Machine-learning estimates, not calculations

compound, theory, remark, work of separation [J/m²]
cubic Yb (100) on tetragonal Rb2HgO2 (001), ML-predicted r2SCAN+rVV10, this method failed a lab check: work of separation, 0.43
orthorhombic BaSiN2 (010) on hexagonal Si3N4 (10-10), ML-predicted r2SCAN+rVV10, -, 2.17
F-43m InP(111)B on R-3m RbDyS2(0001), ML-predicted r2SCAN+rVV10, -, 0.48
Pm-3m TmIn3(111) on P63mc ZnO(0001)B, ML-predicted r2SCAN+rVV10, this method failed a lab check: work of separation, 2.52
α-MoB (001) on B2 YAg (100), ML-predicted r2SCAN+rVV10, -, 3.59
cementite-type Cr3C (001) on rhombohedral Sr2NBr (0001), ML-predicted r2SCAN+rVV10, this method failed a lab check: work of separation, 0.65
cubic MgSe (100) on orthorhombic SiSe2 (010), ML-predicted r2SCAN+rVV10, -, 0.21
cubic LaB6 (111) on C15 NdMg2 (111), ML-predicted r2SCAN+rVV10, -, 2.16
Fd-3m ZrMo2(110) on I4/mmm MoSi2(101), ML-predicted r2SCAN+rVV10, -, 4.53
cubic HfC (100) on fcc Cu (111), ML-predicted r2SCAN+rVV10, -, 2.36
Fm-3m Cu(110) on P6/mmm MgB2(10-11), ML-predicted r2SCAN+rVV10, -, 2.59
orthorhombic BaAg2 (011) on cubic ZnSe (110), ML-predicted r2SCAN+rVV10, this method failed a lab check: work of separation, 0.88
β′-NbRu (101) on cubic HfN (100), ML-predicted r2SCAN+rVV10, -, 3.08
Pm-3m NbIr3(110) on Fm-3m NbN(100), ML-predicted r2SCAN+rVV10, -, 3.59
C2/m TiO(001) on Pmmn Cu3Al(100), ML-predicted r2SCAN+rVV10, -, 2.19
hexagonal Ti (0001) on monoclinic Co2Al9 (101), ML-predicted r2SCAN+rVV10, -, 3.9
cubic LaNi2 (100) on hexagonal Ta2GaC (0001), ML-predicted r2SCAN+rVV10, -, 3.89
cubic LaPd3 (110) on orthorhombic Ca2SnO4 (010), ML-predicted r2SCAN+rVV10, this method failed a lab check: work of separation, 2.58
CsCl-type PrHg (111) on C15 NdMg2 (111), ML-predicted r2SCAN+rVV10, -, 2.02
Pnma YCuS2(100) on Pmn21 Cu3AsS4(110), ML-predicted r2SCAN+rVV10, -, 0.37
P4/mmm SrNb4O6(001) on Pm-3m YZn(100), ML-predicted r2SCAN+rVV10, -, 1.91
bcc Li (110) on orthorhombic Fe3C (110), ML-predicted r2SCAN+rVV10, -, 2.03
hexagonal TaB2 (0001) on tetragonal CoPt (001), ML-predicted r2SCAN+rVV10, -, 6.14
Pm-3m TmIn3(100) on Pm-3m BaZrO3(100), ML-predicted r2SCAN+rVV10, this method failed a lab check: work of separation, 1.23
orthorhombic AlGaN2 (100) [wurtzite (11-20)] on orthorhombic BaBr2 (001), ML-predicted r2SCAN+rVV10, -, 0.5
LaPO4 (001)–Rh (111) interface, ML-predicted r2SCAN+rVV10, this method failed a lab check: a work of adhesion's change between two substrates, 0.94
tetragonal TaO2 (110) on rhombohedral AlF3 (10-14), ML-predicted r2SCAN+rVV10, this method failed a lab check: work of separation, 1.2
cubic Mo3Si (100) on MoSi2-type TaNi2 (001), ML-predicted r2SCAN+rVV10, -, 4.92
cubic YZn (110) on hexagonal Nb3Se4 (10-10), ML-predicted r2SCAN+rVV10, -, 2.03
cubic Mo3Si (110) on cubic Ni3Ge (110), ML-predicted r2SCAN+rVV10, -, 5.09
Sc-terminated ScB2 (0001)–Al3Sc (111) interface, ML-predicted r2SCAN+rVV10, "this method has passed no lab check, and failed one on pairs that react", 2.74
orthorhombic TiSi (001) on fcc Cu (100), ML-predicted r2SCAN+rVV10, -, 2.92